Formula  Space group  System  Theory  Remark  Result
amorphous Al12As35Sb10Te30Se13  -  -  an ML model of a learned potential  -  specific mass 4.99 g cm⁻³
ZnGeSbAs  Cc  V_Sb  ML-r2SCAN+rVV10 with HSE06 band edges  further charges may be stable  acceptor ionization energy (-1/0) 0.09 eV
amorphous Ga70Ni30 oxynitride with 12% N  -  -  ML-r2SCAN with HSE06's shift  a learned potential made the glass; this method failed a lab check  predicted optical band gap (Tauc) 3.17 eV
ZnIn2SiP4  Pc  -  ML-r2SCAN+rVV10  -  E_form -0.35 eV/atom
amorphous Si44Sc31Y25 oxide  -  -  ML-r2SCAN meta-GGA  a learned potential made the glass  predicted band gap E_g including band-tail states 4.45 eV
Sr2ZnSbP  Cmc21  temperature: 300  ML-r2SCAN meta-GGA  -  isotope-pure κ_ph at T = 300 K, averaged over directions (BTE, r2SCAN) 1.94 W m-1 K-1
Ba6Ag5Ga  Immm  -  ML-r2SCAN meta-GGA  -  bulk modulus B 25.3 GPa
Lu6CoO5  C2/m  (10-1) slab  ML-r2SCAN meta-GGA  -  work function 2.55 eV
RhSbTe  P213  Br_Te, growth conditions giving the lowest defect formation energy  ML-r2SCAN with HSE06 band edges  further charges may be stable  formation energy (E_F = E_g/2) 0.79 eV
CuSr2O3  C2/m  (201) slab, from the bulk band edges  ML-r2SCAN meta-GGA  -  ionisation energy 3.04 eV
SrHf0.5Ti0.5O3/SrZr0.5Hf0.5O3 on Sr0.5Pb0.5ZrO3(001)  -  -  an ML model of a dielectric-dependent hybrid + SOC  this method failed a lab check  barrier height for holes going from SrHf0.5Ti0.5O3 to SrZr0.5Hf0.5O3 0.42 eV
Cs2BaZn4Ga4Sb8O32  P1  (10-1) slab, from the bulk band edges  ML-HSE06 hybrid DFT  -  ionisation energy 7.66 eV
KIn(SH)4  I-4  (112) slab  ML-r2SCAN+rVV10  -  surface energy γ 0.30 J/m2
Si(100) covered by Ni2B, with segregated W  -  -  ML-r2SCAN with HSE06 band edges  this method failed a lab check  barrier height Φ_Bn 0.56 eV
GaS monolayer supported on Pd(100)  -  -  ML-r2SCAN+rVV10 with HSE06 band edges  this method failed a lab check  barrier height Φ_Bn 1.15 eV
amorphous Ni88Ta10Al2 oxynitride with 37% N  -  -  ML-r2SCAN+rVV10  a learned potential made the glass  gravimetric density 6.48 g cm⁻³
VNi9Ga2  P4/mmm  -  ML-r2SCAN meta-GGA  -  bulk modulus B 215 GPa
amorphous 28.4Y2O3·50.7SiO2·20.9La2O3  -  -  an ML model of a learned potential  -  specific mass 4.75 g cm⁻³
Mg2NiWO6  R3  O_i  ML-DD-RSH-CAM  further charges may be stable  donor level (0/+1) above E_v 2.00 eV
Ni3Mn on a-Al2O3, interfacial oxygen 7 nm⁻²  -  -  ML-r2SCAN meta-GGA  a learned potential made the glass  rigid work of separation 2.11 J/m2
Tl7Bi5  Cm  -  ML-r2SCAN+rVV10  -  bulk modulus B 33.0 GPa
GeVO2  R-3m  -  ML-r2SCAN meta-GGA  -  elastic shear modulus 71 GPa
Al8Sb7N  P1  -  ML-HSE06 hybrid DFT  -  predicted energy band gap 0.78 eV
Cs2MgSi4Te8  I-42m  (001) surface  ML-r2SCAN meta-GGA  -  surface energy γ 0.12 J/m2